Estimates, from a fitted model

# ML-estimated heat of formation [eV/atom]; ML-estimated compression modulus [gigapascals]
lanthanum gallium oxide (La<sub>3</sub>GaO<sub>6</sub>), -3.42 125
TeF2, -1.66 26.2
platinum oxide (Pt<sub>8</sub>O<sub>15</sub>) (P-1), -0.57 232
CuPd2S4, -0.32 95
NCl<sub>3</sub>, 0.09 6.8
Hf-Al-Sn-Pt compound HfAl<sub>2</sub>Sn<sub>3</sub>Pt<sub>3</sub>, -0.81 139
GaOCl, -1.89 31.6
Pt-Cu compound Pt<sub>4</sub>Cu<sub>5</sub>, -0.11 199
RbLiAs2O6, -1.81 40.3
barium gallium oxide (BaGa<sub>12</sub>O<sub>19</sub>), -2.34 178
KIF<sub>4</sub>, -2.00 18.3
Cu0.3Cd0.7Cr2Se4, -0.69 76
Cd0.04Fe0.96S1.33, -0.56 48.7
Zr-Tl compound ZrTl<sub>3</sub>, -0.14 69
copper antimonide (CuSb<sub>2</sub>), -0.03 71
FeIO, -1.05 35.0
Nb5Co4, -0.15 212
tantalum hydride (TaH), -0.18 201
La-Co compound LaCo<sub>2</sub>, -0.10 95
Li<sub>2</sub>SiS<sub>3</sub>, -1.25 39.6
ErHgIBr<sub>4</sub>, -1.38 14.9
Br<sub>3</sub>HgRb, -1.19 19.2
potassium nickel oxide (K<sub>2</sub>Ni<sub>3</sub>O<sub>4</sub>), -1.38 59
rubidium titanium cadmium bromide (RbTiCdBr<sub>7</sub>), -1.39 13.3
lithium sodium neodymium chloride (Li<sub>2</sub>NaNdCl<sub>6</sub>), -2.33 26.9
magnesium zinc chloride (MgZn<sub>2</sub>Cl<sub>6</sub>), -1.69 19.6
HoMn3, -0.14 80
copper platinum oxide (Cu<sub>0.78</sub>Pt<sub>0.22</sub>O), -0.74 135
LaSbO4, -2.67 111
barium terbium oxide (Ba<sub>3</sub>Tb<sub>2</sub>O<sub>6</sub>), -3.34 93
YCo0.92V0.08O2.992, -2.70 188
Ir-Ru compound IrRu (P6<sub>3</sub>/mmc), -0.04 330